Estimates from a network trained on simulations for possibly hypothetical materials.

Within ML-r²SCAN+rVV10, amorphous Ga8Si88S4 (remark: a learned potential made the glass) is found to have a volumetric mass density of 3.61 g/cm^3.
Zr–Ta–Cu–B metallic glass (68 at.% Zr, 15 at.% Ta, 6 at.% Cu and 11 at.% B) was studied in ML-r²SCAN (remark: a learned potential made the glass), where its volumetric mass density equals 7.83 g/cm^3.
a-Ag–Te–Se (27 at.% Ag, 19 at.% Te and 54 at.% Se) was studied in ML-r²SCAN+rVV10 (remark: a learned potential made the glass), where its volumetric mass density equals 6.18 g/cm^3.
Within ML-r²SCAN+rVV10, amorphous Ga80Mo20 oxide (remark: a learned potential made the glass) is found to have a volumetric mass density of 5.19 g/cm^3.
amorphous silicon yttrium magnesium oxide (Y/(Si+Y+Mg) = 0.3, Mg/(Si+Y+Mg) = 0.18) was studied in ML-r²SCAN+rVV10 (remark: a learned potential made the glass), where its volumetric mass density equals 3.49 g/cm^3.
Ni–Mg–Ta–W metallic glass (68 at.% Ni, 21 at.% Mg, 8 at.% Ta and 3 at.% W) was studied in ML-r²SCAN (remark: a learned potential made the glass), where its volumetric mass density equals 8.49 g/cm^3.
Within ML-r²SCAN+rVV10, amorphous tin gallium zirconium oxide (Ga/(Sn+Ga+Zr) = 0.16, Zr/(Sn+Ga+Zr) = 0.08) (remark: a learned potential made the glass) is found to have a volumetric mass density of 6.33 g/cm^3.
amorphous Cr75Al14Zr11 oxynitride with 47% N was studied in ML-r²SCAN+rVV10 (remark: a learned potential made the glass), where its volumetric mass density equals 4.65 g/cm^3.
amorphous aluminum hafnium silicon oxide (Hf/(Al+Hf+Si) = 0.25, Si/(Al+Hf+Si) = 0.11) was studied in ML-r²SCAN+rVV10 (remark: a learned potential made the glass), where its volumetric mass density equals 4.99 g/cm^3.
amorphous Sn32Zn28Al26In14 oxide was studied in ML-r²SCAN+rVV10 (remark: a learned potential made the glass), where its volumetric mass density equals 5.64 g/cm^3.
amorphous silicon zirconium germanium tin oxide (Si0.55Zr0.28Ge0.09Sn0.08O2) was studied in ML-r²SCAN+rVV10 (remark: a learned potential made the glass), where its volumetric mass density equals 3.45 g/cm^3.
a-As–Te–Se (1 at.% As, 49 at.% Te and 50 at.% Se) was studied in ML-r²SCAN+rVV10 (remark: a learned potential made the glass), where its volumetric mass density equals 5.12 g/cm^3.